Surrogate-model predictions

Compound & Functional & Remark & Result \\
\hline
hexagonal V2AlC(0001) grown on palmierite-type Ba3P2O8(0001) & estimated r2SCAN+rVV10 & this method failed a lab check: work of separation & ideal work of separation (W_sep) 0.73 J m-2 \\
trigonal Co2AlSi2(0001) grown on β-Mo2N(101) & estimated r2SCAN+rVV10 & - & ideal work of separation (W_sep) 4.51 J m-2 \\
P-31m BaSb2O6(11-20) on P42/m La2Pd2O5(110) & estimated r2SCAN+rVV10 & - & ideal work of separation (W_sep) 1.44 J m-2 \\
cubic Ca(111) grown on cubic Ca3BiN(110) & estimated r2SCAN+rVV10 & this method failed a lab check: work of separation & ideal work of separation (W_sep) 0.88 J m-2 \\
Pm-3m HoRh(110) on Im-3m Ra(100) & estimated r2SCAN+rVV10 & - & ideal work of separation (W_sep) 1.29 J m-2 \\
cubic Pd13Te3(100) grown on tetragonal Ba2ZrO4(001) & estimated r2SCAN+rVV10 & this method failed a lab check: work of separation & ideal work of separation (W_sep) 1.11 J m-2 \\
B2 HoRh(110) grown on cubic Ca3SnO(110) & estimated r2SCAN+rVV10 & this method failed a lab check: work of separation & ideal work of separation (W_sep) 1.31 J m-2 \\
cubic RhSi(110) grown on tetragonal MoO2(100) & estimated r2SCAN+rVV10 & - & ideal work of separation (W_sep) 1.23 J m-2 \\
A15 Cr3Si(100) grown on orthorhombic Co2Si(100) & estimated r2SCAN+rVV10 & - & ideal work of separation (W_sep) 5.13 J m-2 \\
cubic Ag2O(100) grown on hexagonal InGaO3(10-12) & estimated r2SCAN+rVV10 & - & ideal work of separation (W_sep) 1.25 J m-2 \\
P-421c Pd4S(100) on R-3c Ga2O3(0001) & estimated r2SCAN+rVV10 & this method failed a lab check: work of separation & ideal work of separation (W_sep) 1.54 J m-2 \\
cubic RuS2(100) grown on orthorhombic Sr2Sn(001) & estimated r2SCAN+rVV10 & - & ideal work of separation (W_sep) 1.17 J m-2 \\
P42/mnm IrO2(100) on P4/mmm CoPt(001) & estimated r2SCAN+rVV10 & - & ideal work of separation (W_sep) 3.56 J m-2 \\
Cmcm Hf3AlN(001) on P42/mnm CoGa3(100) & estimated r2SCAN+rVV10 & - & ideal work of separation (W_sep) 2.93 J m-2 \\
tetragonal PtS(100) grown on trigonal Pr2O3(0001) & estimated r2SCAN+rVV10 & - & ideal work of separation (W_sep) 1.42 J m-2 \\
hexagonal Ta3AlC2(0001) grown on hexagonal LaGa2(0001) & estimated r2SCAN+rVV10 & - & ideal work of separation (W_sep) 3.67 J m-2 \\
I4/mmm TiAl3(001) on Im-3m W(111) & estimated r2SCAN+rVV10 & - & ideal work of separation (W_sep) 4.35 J m-2 \\
Im-3m W(100) on R-3m PtTe(0001) & estimated r2SCAN+rVV10 & - & ideal work of separation (W_sep) 2.48 J m-2 \\
monoclinic TaON(111) grown on tetragonal BaTiO3(100) & estimated r2SCAN+rVV10 & - & ideal work of separation (W_sep) 1.35 J m-2 \\
cubic PtAl(110) grown on hexagonal PtSn(10-10) & estimated r2SCAN+rVV10 & - & ideal work of separation (W_sep) 2.51 J m-2 \\
NbSi2(0001) with a Sc(0001) overlayer & estimated r2SCAN+rVV10 & this method has passed no lab check, and failed one on pairs that react & separation work 3.79 J m-2 \\
D0a TaNi3(010) grown on tetragonal GeO2(100) & estimated r2SCAN+rVV10 & this method failed a lab check: work of separation & ideal work of separation (W_sep) 2.76 J m-2 \\
tetragonal CoPt(100) grown on tetragonal PdS(110) & estimated r2SCAN+rVV10 & this method failed a lab check: work of separation & ideal work of separation (W_sep) 2.17 J m-2 \\
I41/a CaZnF4(101) on P31c Ge3N4(10-10) & estimated r2SCAN+rVV10 & - & ideal work of separation (W_sep) 1.19 J m-2 \\